# Approximate values from a learned model for known or invented materials

With ML-HSE, we obtain for ZnAgBaO3 (space group Pmm2) a predicted band gap of 0.1 eV.

With ML-HSE, we obtain for Sn2In2Sr (space group Cmcm) a predicted band gap of 0.0 eV.

Calculations on SrIn2O4 (space group P6322) with ML-HSE yield a predicted band gap of 2.7 eV.

Calculations on Sn4SiSe10 (space group R-3m) with ML-HSE yield a predicted band gap of 0.7 eV.

With ML-HSE, we obtain for SrCu2LuO2Se2 (space group P21/c) a predicted band gap of 0.0 eV.

With ML-HSE, we obtain for BiHgSr2As (space group Cmc21) a predicted band gap of 0.1 eV.

Calculations on AlSi3N5 (space group C2/m) with ML-HSE yield a predicted band gap of 4.4 eV.

Calculations on Sr3SbO6 (space group R-3) with ML-HSE yield a predicted band gap of 0.0 eV.

With ML-DD-r²SCANH with spin-orbit coupling, we obtain for Ag2Al2Se3Te (space group C2) a predicted band gap of 2.5 eV.

Calculations on Gd2O2SiN2 (space group P-3m1) with ML-HSE yield a predicted band gap of 3.7 eV.

Calculations on KMgPO4 (space group I-4) with ML-HSE yield a predicted band gap of 6.6 eV.

Calculations on MgLiH3 (space group P21) with ML-HSE yield a predicted band gap of 4.6 eV.

Calculations on NaBr·2H2O (space group P21/c) with ML-HSE yield a predicted band gap of 5.8 eV.

With ML-HSE, we obtain for GeSiO2F4 (space group C2) a predicted band gap of 7.2 eV.

Calculations on AuIrS2 (space group P-62m) with ML-QSGW yield a predicted band gap of 2.0 eV.

Calculations on Bi3Sn2Ag (space group R-3m) with ML-HSE yield a predicted band gap of 0.0 eV.

Calculations on Sn3Mg2Rb10Se10S3 (space group P21) with ML-DD-r²SCANH with spin-orbit coupling yield a predicted band gap of 3.9 eV.

With ML-HSE, we obtain for Pr2SiGeI2N4 (space group P21/m) (remark: 4f levels left out) a predicted band gap of 3.5 eV.

With ML-HSE, we obtain for Ba3CuSnO6 (space group P1) a predicted band gap of 3.5 eV.

With ML-HSE, we obtain for K3SrCaY3Mn4O16 (space group P21) a predicted band gap of 2.2 eV.

Calculations on In2SrSe2S2 (space group F222) with ML-G0W0 with spin-orbit coupling yield a predicted band gap of 3.4 eV.

Calculations on C14H15Hf3OS (space group P21) with ML-HSE yield a predicted band gap of 2.5 eV.

With ML-HSE, we obtain for GaHSeS (space group Cc) a predicted band gap of 3.3 eV.

With ML-HSE, we obtain for KTiO2 (space group R-3m) a predicted band gap of 1.7 eV.

Calculations on Ba2PbGe2O10Se (space group Pnma) with ML-HSE yield a predicted band gap of 4.7 eV.

With ML-HSE, we obtain for VB2C8 (space group C2/c) a predicted band gap of 0.2 eV.

With ML-HSE, we obtain for Sn2CdBaO6 (space group R3) a predicted band gap of 3.0 eV.

With ML-HSE, we obtain for C4H12AgAsSe5 (space group Cc) a predicted band gap of 2.1 eV.

Calculations on GaLu3Ge2I4 (space group Cc) with ML-HSE06+D3 yield a predicted band gap of 0.6 eV.

Calculations on LaTeI (space group Pnma) with ML-DD-r²SCANH with spin-orbit coupling yield a predicted band gap of 2.0 eV.

Calculations on RaSiSe3 (space group Pnma) with ML-HSEsol yield a predicted band gap of 2.7 eV.

With ML-HSE, we obtain for CuYFr2Br6 (space group Fm-3m) a predicted band gap of 4.0 eV.